Estimates for ideal, clean interfaces

ML-r2SCAN+rVV10 run on Pm-3m LaPb3(110) on P63/mmc Zr(0001) finished: work of separation per unit area = 2.3 J m-2
ML-r2SCAN+rVV10 run on film of monoclinic Al2O3(100) on SiS2(110) finished: work of separation per unit area = 0.2 J m-2
ML-r2SCAN+rVV10 run on film of ZrMo2(100) on K2Se3(010) (remark: this method failed a lab check: work of separation) finished: work of separation per unit area = 3.2 J m-2
ML-r2SCAN+rVV10 run on film of Ta2N(10-10) on Zr3Te(100) finished: work of separation per unit area = 3.6 J m-2
ML-r2SCAN+rVV10 run on film of WC(10-10) on SrSn(001) finished: work of separation per unit area = 1.8 J m-2
ML-r2SCAN+rVV10 run on film of Pd13Te3(100) on Mo(100) finished: work of separation per unit area = 5 J m-2
ML-r2SCAN+rVV10 run on film of Cr3Si(111) on hexagonal MoTe2(0001) (remark: this method failed a lab check: work of separation) finished: work of separation per unit area = 1.7 J m-2
ML-r2SCAN+rVV10 run on film of SrBiO3(010) on ZnAl2O4(110) finished: work of separation per unit area = 2.6 J m-2